At the ML-r2SCAN+rVV10 with HSE06 band edges level, the AlSb (110)/HfGeO₄ (112) interface shows a barrier height for electrons going from HfGeO₄ to AlSb of -1.15 eV.